Crystal & Space group & System & Theory & Remark & Result \\
\hline
tetragonal Sr₂Ta₃Ga₄In & P4̄m2 & - & ML-DFT (r2SCAN) & - & formation energy per atom -0.20 eV atom⁻¹ \\
a-Si₀.₈₆Zr₀.₁₄O₁.₂₂N₀.₅₂ & - & - & ML-r2SCAN with HSE06's shift & a learned potential made the glass; this method failed a lab check & estimated Tauc band gap 4.18 eV \\
orthorhombic Ta₂NbGa₁₂ & Pmm2 & (100) surface & ML-RPBE & - & adsorption energy of atomic hydrogen at the GGA-RPBE level -0.22 eV \\
monoclinic Si(SO₄)₂ & C2/c & - & ML-r2SCAN+rVV10 & - & formation energy per atom -1.66 eV atom⁻¹ \\
monoclinic FeCo₃P₄ & Pm & (111̄) surface & ML-DFT (r2SCAN) & - & surface energy γ 1.47 J/m² \\
bilayer Au2S & - & - & ML-r2SCAN+rVV10 & this method failed a lab check & work of separation W_sep 0.357 J/m² \\
orthorhombic LiBiZrS₄ & Imma & - & ML-DFT (r2SCAN) & - & effective mass of holes 0.62 mₑ \\
trigonal Rb₂Ge₃Se₄ & P3̄ & - & ML-r2SCAN+rVV10 & - & formation energy per atom -0.69 eV atom⁻¹ \\
monoclinic Co(SSiN)₂ & C2/m & - & ML-DFT (r2SCAN) & - & formation energy per atom -0.77 eV atom⁻¹ \\
rhombohedral K₈OBr₃Cl₃ & R3̄m & - & ML-hybrid DFT (HSE06) & - & estimated bandgap energy 3.05 eV \\
Sr2CoSi2O7 & P-421m & - & ML-r2SCAN+U & - & incompressibility 96 GPa \\
Zr3Sc on amorphous Al2O3 & - & - & ML-DFT (r2SCAN) & a learned potential made the glass; this method failed a lab check & gate electrode EWF 3.59 eV \\